a-Ge0.31Te0.31As0.24Si0.14
functional: ML-r²SCAN+D3
remark: a learned potential made the glass
estimated band gap excluding tail states: 1.1 eV

a-Se0.51As0.31Si0.18
functional: ML-HSE
remark: a learned potential made the glass
estimated band gap excluding tail states: 2.4 eV

amorphous Ta58Si42 oxynitride with 30% N
functional: ML-r²SCAN
remark: a learned potential made the glass
estimated bandgap energy with band tails included: 2.5 eV

amorphous germanium aluminum titanium oxynitride (Ge0.71Al0.2Ti0.09O1.01N0.593)
functional: ML-r²SCAN
remark: a learned potential made the glass
estimated bandgap energy with band tails included: 2.3 eV

a-S0.37As0.29Si0.17Se0.17
functional: ML-HSE
remark: a learned potential made the glass
estimated band gap excluding tail states: 2.7 eV

a-Te0.65Ga0.18Sb0.12Si0.05
functional: ML-r²SCAN+D3
remark: a learned potential made the glass
estimated band gap excluding tail states: 1.1 eV

amorphous S70Y30 oxide
functional: ML-r²SCAN
remark: a learned potential made the glass
estimated bandgap energy with band tails included: 4.4 eV

a-S0.29Te0.28Si0.2As0.19Sb0.04
functional: ML-HSE
remark: a learned potential made the glass
estimated band gap excluding tail states: 2.1 eV

amorphous silicon-arsenic-tellurium (20 at.% Si, 40 at.% As and 40 at.% Te)
functional: ML-HSE
remark: a learned potential made the glass
estimated band gap excluding tail states: 1.6 eV

a-Te0.29Ge0.26Si0.25As0.2
functional: ML-r²SCAN+D3
remark: a learned potential made the glass
estimated band gap excluding tail states: 1.2 eV

amorphous As42Si5S48Te5
functional: ML-r²SCAN+D3
remark: a learned potential made the glass
estimated band gap excluding tail states: 1.9 eV

a-Sn0.52Se0.32S0.1As0.06
functional: ML-HSE
remark: a learned potential made the glass
estimated band gap excluding tail states: 1.6 eV

amorphous gallium aluminum oxynitride (Ga0.74Al0.26O0.93N0.38)
functional: ML-r²SCAN
remark: a learned potential made the glass
estimated bandgap energy with band tails included: 2.5 eV

a-Mg0.78Ta0.22Ox
functional: ML-HSE
remark: a learned potential made the glass
estimated bandgap energy with band tails included: 4.9 eV

a-Mg0.37Y0.31Si0.28Ti0.04Ox
functional: ML-HSE
remark: a learned potential made the glass
estimated bandgap energy with band tails included: 5.0 eV

a-Al0.54Si0.27Ti0.19Ox
functional: ML-r²SCAN
remark: a learned potential made the glass
estimated bandgap energy with band tails included: 3.1 eV

a-Se0.89Ge0.11
functional: ML-r²SCAN+D3
remark: a learned potential made the glass
estimated band gap excluding tail states: 1.7 eV

amorphous As78Al22 oxide
functional: ML-r²SCAN
remark: a learned potential made the glass
estimated bandgap energy with band tails included: 3.4 eV

a-Ge0.52S0.33Si0.15
functional: ML-HSE
remark: a learned potential made the glass
estimated band gap excluding tail states: 1.8 eV

amorphous Si47S53
functional: ML-HSE
remark: a learned potential made the glass
estimated band gap excluding tail states: 2.9 eV

amorphous Au61La34Ti5 oxynitride with 37% N
functional: ML-HSE
remark: a learned potential made the glass
estimated bandgap energy with band tails included: 2.9 eV

amorphous silicon lanthanum tantalum oxynitride (Si0.45La0.41Ta0.14O0.932N0.622)
functional: ML-r²SCAN
remark: a learned potential made the glass
estimated bandgap energy with band tails included: 2.9 eV

amorphous Si58Sr29Ti13 oxynitride with 30% N
functional: ML-HSE
remark: a learned potential made the glass
estimated bandgap energy with band tails included: 3.4 eV

amorphous Mg53As35Ti6Al6 oxide
functional: ML-r²SCAN
remark: a learned potential made the glass
estimated bandgap energy with band tails included: 3.5 eV

amorphous Si–Ti–Sc–O–N (31 at.% Si, 4.9 at.% Ti, 1.9 at.% Sc, 37.3 at.% O and 24.9 at.% N)
functional: ML-r²SCAN
remark: a learned potential made the glass
estimated bandgap energy with band tails included: 2.0 eV

a-Mg0.49Si0.28Al0.23Ox
functional: ML-HSE
remark: a learned potential made the glass
estimated bandgap energy with band tails included: 5.1 eV

a-As0.38Se0.35Te0.2Ge0.07
functional: ML-r²SCAN+D3
remark: a learned potential made the glass
estimated band gap excluding tail states: 1.4 eV

amorphous silicon yttrium lanthanum oxynitride (Si0.61Y0.27La0.12O1.247N0.372)
functional: ML-HSE
remark: a learned potential made the glass
estimated bandgap energy with band tails included: 4.6 eV

a-Te0.57Se0.2Ge0.19Sb0.04
functional: ML-HSE
remark: a learned potential made the glass
estimated band gap excluding tail states: 1.4 eV

amorphous Si44Y38Ta12Ti6 oxynitride with 16% N
functional: ML-r²SCAN
remark: a learned potential made the glass
estimated bandgap energy with band tails included: 2.9 eV

amorphous As27Sb14Te59
functional: ML-r²SCAN+D3
remark: a learned potential made the glass
estimated band gap excluding tail states: 1.0 eV

a-Se0.69As0.24Sb0.07
functional: ML-r²SCAN+D3
remark: a learned potential made the glass
estimated band gap excluding tail states: 1.5 eV